A machine-learned model estimated all of the following values to approximate the stated functional; they are not calculations or measurements. Some random noise has been added.

The ML-predicted HSE06 pairing energy (isolated neutral defects minus neutral pair, positive if bound) for Y2O3 containing an interstitial Cu atom and substitutional Si on the O site as nearest neighbours is about 4.0 eV.
If you need the best-site segregation energy (interface minus semiconductor interior) for the ScPt/Si(111) heterointerface hosting the Se_Si substitutional defect (remark: an idealized interface), ML-predicted r2SCAN gives -1.2 eV.
Here the relaxed film-substrate work of separation for Mo(110) on TiO2-ended SrTiO3(001) (cubic perovskite structure) with 3.3 atoms/nm² of Mg where the two meet (remark: not checked against measurements) is given by ML-predicted r2SCAN as 1.04 J/m2.
Modelling the nearest-neighbour configuration of an extra C atom between lattice sites and Si at a site normally held by O in monoclinic HfO2 with ML-predicted HSE06, one finds that the binding energy (energy released when two neutral defects form a neutral pair) is 3.4 eV.
According to ML-predicted HSE06, the defect-pair binding energy (all species neutral, positive for attraction) for Be occupying one Ga site as a nearest neighbour of a single Ni interstitial in zinc-blende GaP equals 1.77 eV.
Result for a pair of adjacent defects in SiGe, ordered as zinc blende (the real alloy is random) comprising a single N atom replacing Si and a single Bi atom replacing Ge, ML-predicted HSE06 level, neutral-pair binding energy (positive when the pair is more stable than its separate neutral parts): 1.37 eV.
The value we adopt for the ML-predicted r2SCAN dopant segregation energy (positive if the dopant prefers the semiconductor interior to every interface site) of an interface between CaSi and Ge(001) containing the W_i defect (remark: an idealized interface) is -2.21 eV.
Entry for Cr(110)/C-ended WC(0001) (tungsten carbide structure) with O at 0.58 monolayer coverage between film and substrate (remark: this method has passed no lab check, and failed one on pairs that react): ML-predicted r2SCAN+rVV10 film-substrate work of separation (including relaxation, with the impurity remaining on the surface where it is more stable) = 2.57 J/m2.
The table lists the ML-predicted r2SCAN interfacial segregation energy (energy at the preferred interface site, taking the semiconductor interior as zero) for an interface between NiB and Si(110) containing Te on a host lattice site (remark: an idealized interface) as -1.7 eV.
The ML-predicted r2SCAN data give the segregation energy (minimum dopant energy over interface sites minus its energy within the semiconductor) for S occupying one Si site at the buried interface of Nb3Pt-covered Si(110) (remark: an idealized interface) as about -2.7 eV.
This section concerns a layer of Pd(001) on a substrate of rock salt-type NbN(001) with 6.2 Cl atoms per square nanometre sandwiched between them (remark: not checked against measurements), whose interfacial work of separation (both surfaces relaxed, impurity retained by the one that binds it more strongly) in ML-predicted r2SCAN is 0.5 J/m².
Q: What is the ML-predicted r2SCAN+rVV10 relaxed work of separation (cost per unit area of detaching the film, with the impurity on the more favourable face) for an overlayer of NiAl(110) on LaAlO3(10-10) (rhombohedral perovskite structure) with N at 0.21 monolayer coverage at the buried interface (remark: this method failed a lab check: a work of adhesion's change between two substrates)? A: 1.24 J/m2.
Note on NbN(001) (rock salt structure) covered first with a sheet density of 8.4e14 N atoms per cm² and then with Au(111) (remark: this method has passed no lab check, and failed one on pairs that react): relaxed film-substrate work of separation with ML-predicted r2SCAN+rVV10 is about 1.0 J/m2.
For the binding energy (cost of moving the two defects far apart, all species neutral) of the B_i defect adjacent to Ni at an interstitial site in α-Al2O3, ML-predicted HSE06 yields 1.74 eV.
ML-predicted r2SCAN+rVV10 puts the relaxed work of separation (cost per unit area of detaching the film, with the impurity on the more favourable face) for Cr(110) on rutile-type GeO2(110) with Mg at 4.2 atoms per nm² between them (remark: this method failed a lab check: a work of adhesion's change between two substrates) at about 2.1 J/m².
The ML-predicted HSE06 number for the incremental binding energy (separate cluster and interstitial minus the combined complex, all neutral) of a monovacancy with four N substituted in its first shell in germanium with an extra vanadium atom between lattice sites attached is 2.5 eV.
[ML-predicted HSE06] The pair binding strength (energy by which the neutral pair lies below its separate neutral constituents) for the Au interstitial and C occupying one O site side by side in HfSiO4 (I41/amd) is about 2.3 eV.
